| Crystal | Space group | Functional | Longitudinal elastic wave velocity (v_l) [km s⁻¹] |
|---|---|---|---|
| Ho5NiAg3 | P63/mcm, No. 193 | ML-DFT-r2SCAN | 3.14 |